{"formula": "NaSm3Ti2Sb2O14", "sg": "P2/c", "case": "(013) surface", "xc": "ML-DFT (r2SCAN)", "γ_surf [J m-2]": 1.27}
{"formula": "K8Li4Mg3P6", "sg": "R3m", "xc": "ML-r²SCAN+rVV10, quasi-harmonic to first order", "average linear CTE at room temperature (r2SCAN) [×10⁻⁶ K⁻¹]": 25.1}
{"formula": "Mg2VO2(BO3)", "sg": "Pbam", "xc": "ML-r²SCAN+U", "hole effective mass [m_e]": 9.1}
{"formula": "LiGdSe2", "sg": "R-3m", "case": "La on Li's site", "xc": "ML-r²SCAN with HSE06 band edges", "remark": "further charges may be stable", "charge-state transition level (+1/0) referenced to the VBM [eV]": 2.35}
{"formula": "Ti2CoPd", "sg": "P4/mmm", "case": "(112) surface", "xc": "an ML model of the study of adsorption in HSE06 (starting from r²SCAN+rVV10's structures)", "E_ads(H) from HSE06 [eV]": -0.96}
{"formula": "Tl5Ag4Te4", "sg": "I4/m", "case": "neutral Ag vacancy, Ag-rich", "xc": "ML-DFT (r2SCAN)", "E_form [eV]": 0.37}
{"formula": "Au5Sn in contact with GaN (000-1)", "xc": "ML-DFT (r2SCAN)", "energy per unit interface area [J m-2]": 0.83}
{"formula": "Pt3Sb on amorphous HfO2", "xc": "ML-DFT (r2SCAN)", "remark": "a learned potential made the glass; this method failed a lab check", "EWF [eV]": 4.88}
{"formula": "In4TiO8", "sg": "C2/m", "xc": "ML-DFT (r2SCAN)", "electronic contribution to the dielectric constant from r2SCAN": 4.44}
{"formula": "interface of CaHf0.5Zr0.5O3 with CaZrO3 (substrate: LSAT(001))", "xc": "an ML model of a dielectric-dependent hybrid with spin–orbit coupling", "remark": "this method failed a lab check", "VBO (CaZr0.5Hf0.5O3 − CaZrO3) [eV]": 0.02}
{"formula": "Y2Ni2O7", "sg": "Fd-3m", "xc": "ML-DFT (r2SCAN)", "modulus of elasticity in shear [GPa]": 115}
{"formula": "FeNi4O5(O2)2", "sg": "P2/c", "xc": "ML-r²SCAN+U", "formation energy from the elements [eV atom⁻¹]": -0.91}
{"formula": "O2Mn2Ga3", "sg": "C2/m", "xc": "ML-DFT (r2SCAN)", "modulus of elasticity in shear [GPa]": 46.8}
{"formula": "TiZnGaAl", "sg": "Pmmm", "case": "(001) surface", "xc": "ML-DFT (r2SCAN)", "work function [eV]": 4.24}
{"formula": "Sr2NdSbO6", "sg": "R-3", "xc": "ML-DFT (r2SCAN)", "remark": "without LO-TO splitting", "highest Γ-point phonon frequency [1/cm]": 733}
{"formula": "KMgF3 (110)/BiGaO3 (001) stack", "xc": "ML-r²SCAN+rVV10 with HSE06 band edges", "VBO (KMgF3 − BiGaO3) [eV]": -3.75}
{"formula": "Sc2BiSe", "sg": "P4/nmm", "case": "(001) surface", "xc": "ML-RPBE", "RPBE adsorption energy of H [eV]": 0.51}
{"formula": "amorphous Sb85Al15 oxynitride with 37% N", "xc": "an ML model of a learned potential", "mass density ρm [g/cm3]": 5.02}
{"formula": "amorphous indium gallium tin tungsten oxide (Sn/(In+Ga+Sn+W) = 0.19, Ga/(In+Ga+Sn+W) = 0.18, W/(In+Ga+Sn+W) = 0.08)", "xc": "ML-r²SCAN+rVV10", "remark": "a learned potential made the glass", "per-atom formation energy [eV atom⁻¹]": -1.86}
{"formula": "Mg2PbSO6", "sg": "P2/m", "xc": "ML-DFT (r2SCAN)", "bulk modulus B [GPa]": 98}
{"formula": "Fe-Co-Zr metallic glass (21 at.% Co and 9 at.% Zr, balance Fe)", "xc": "ML-DFT (r2SCAN)", "remark": "a learned potential made the glass; the modulus is about 15% above a fully relaxed glass's", "tensile modulus [GPa]": 142}
{"formula": "Pd2MnGe", "sg": "Fm-3m", "xc": "ML-DFT (PBEsol)", "formation energy from the elements [eV atom⁻¹]": -0.21}
{"formula": "Cs3AlS3", "sg": "P2_1/c", "xc": "ML-hybrid DFT (HSE06)", "estimated energy band gap [eV]": 3.98}
{"formula": "HgBe4I10", "sg": "I-4", "xc": "ML-DFT (r2SCAN)", "me* [m_e]": 1.13}